Surrogate-model predictions

Task: estimate the estimated r²SCAN+rVV10 result for R-3m PtCoO2(0001) on R-3 CaMgC2O6(10-11) (remark: this method failed a lab check: work of separation).
Answer: work of separation W$_{sep}$ 1.2 J/m^2

Task: estimate the estimated r²SCAN+rVV10 result for Ta$_6$S (001) on a rhombohedral indium monoselenide (0001) substrate (remark: this method failed a lab check: work of separation).
Answer: work of separation W$_{sep}$ 2.1 J/m^2

Task: estimate the estimated r²SCAN+rVV10 result for CuAu(101) on LaInO3(001) (orthorhombic perovskite structure) (remark: this method failed a lab check: a work of adhesion's change between two substrates).
Answer: work of separation W$_{sep}$ 1.1 J/m^2

Q: What does estimated r²SCAN+rVV10 give for P63/mmc Cd(0001) on I4/mcm TlInSe2(211) (remark: this method failed a lab check: work of separation)?
A: The work of separation W$_{sep}$ is 0.6 J/m^2.

Task: estimate the estimated r²SCAN+rVV10 result for the indium (101)/O-terminated delafossite-type PdCoO$_2$ (0001) interface (remark: this method has passed no lab check, and failed one on pairs that react).
Answer: work of separation W$_{sep}$ 2.8 J/m^2

Q: What does estimated r²SCAN+rVV10 give for Cmcm Pd3S(001) on Pm-3n Cr3Si(110)?
A: The work of separation W$_{sep}$ is 4.4 J/m^2.

Q: What does estimated r²SCAN+rVV10 give for I4/mcm Ir3Si(001) on I41/a CaWO4(001) (remark: this method failed a lab check: work of separation)?
A: The work of separation W$_{sep}$ is 1.1 J/m^2.

Q: What does estimated r²SCAN+rVV10 give for ytterbium disilicide (11$\bar{2}$0) on a tantalum disilicide (0001) substrate?
A: The work of separation W$_{sep}$ is 2.4 J/m^2.